# Approximate values from a learned model for materials that may not exist (not calculations)

Formula & Space group & Functional & Result \\
\hline
Ni$_2$GeSe$_4$ & No. 227 & ML-r²SCAN+rVV10 & Fermi-level density of states 0.320 per eV per atom \\
Ti3Cu2Pd & P4/mmm & ML-r²SCAN & DOS at the Fermi level 0.75 per eV per atom \\
Zr$_4$Ir$_7$Ga$_6$ & No. 229 & ML-r²SCAN & spin polarization of the density of states at the Fermi level 16 % \\
Zr2Nb3Ge3Pd3Rh3 & C2/m & ML-r²SCAN & E$_{coh}$ 5.72 eV per atom \\
Ti$_2$VIr & No. 131 & ML-r²SCAN & width of the photon-energy range with hyperbolic dispersion 0.000 eV \\
Sr$_4$FeNbO$_8$ & No. 82 & ML-r²SCAN & ionic permittivity 34.2 \\
Ca$_4$Pd$_7$Sn$_2$ & No. 55 & ML-r²SCAN & figure of merit ρ$_{0λ}$ 26.1 ×10⁻¹⁶ Ω m² \\
Al$_5$B$_{12}$ & No. 191 & ML-r²SCAN & ⟨ε$_2$^inter⟩ (800–2500 nm) 13.4 \\
AgHg$_2$TlS$_4$ & No. 82 & ML-r²SCAN+rVV10 & magnetization M 0.000 μ_B/atom \\
NaIrIO$_6$ & No. 149 & ML-r²SCAN & m$_h$* along c 13.0 mₑ \\
Cu(BrO$_3$)(OH) & No. 62 & ML-r²SCAN+rVV10 & predicted volume deformation potential of the band gap a$_V$ 0.83 eV \\
CaNi$_2$ & No. 74 & ML-r²SCAN & spectral reflectance R(λ) at 450 nm 51.8 % \\
Ba$_2$Zn$_2$Sb$_3$ & No. 12 & ML-r²SCAN+rVV10 shifted to the HSE06 gap & direct absorption onset at α = 1 μm⁻¹ 0.73 eV \\
Sr$_2$VO$_3$(10$\bar{1}$0) surface & No. 164 & ML-r²SCAN+U & tensile surface stress τ averaged over in-plane directions 0.08 N/m \\
Mg(OH)F & No. 133 & ML-r²SCAN & predicted minimum direct band gap 5.64 eV \\
Ba4CaMgTe2O12 & P-1 & ML-r²SCAN & effective longitudinal optical phonon frequency 51.4 meV \\